compound, symmetry, theory, v_l [km/s]
Ti12InGa3, Pmmm, ML-r²SCAN, 5.93
trigonal La8Y2P6Se3, P3m1, ML-r2SCAN+rVV10, 4.93
monoclinic CaRuO4, P21/c, ML-r²SCAN, 5.23
La2Pd3Ge, R-3m, ML-r²SCAN, 3.88
La2Pd4GeP3, P-4m2, ML-r²SCAN, 4.86
Pb4MnSb6S14, P21/c, ML-r2SCAN+rVV10, 3.23
monoclinic LaMg3BiN4, Cm, ML-r²SCAN, 5.34
rhombohedral HfTiMn4Si4W2, R3m, ML-r²SCAN, 6.07